Surrogate-model predictions

ML-hybrid DFT (HSE06) run on InGaZnO4 (IGZO) (space group P2/m), germanium–silver defect pair (Ge_Ga–Ag_Ga), atomically ordered alloy (remark: shallow levels aren't counted) finished: ε(2+/+) − Ev = 0.14 eV